Machine-learning estimates, not calculations

Within estimated HSE06, the As_Hf-Si_Hf pair in o-HfO2 (Pca21) (remark: shallow levels aren't counted) is found to have a transition level above valence band (+2/+1) of 0.78 eV.